Machine-learning estimates, not calculations

monoclinic O$_{2}$Zr, W-on-Zr substitution next to Li in an interstitial position (W$_{Zr}$–Li$_{i}$)
functional: ML-HSE06
binding energy (positive if they attract) (Fermi level at the conduction band's bottom): 0.51 eV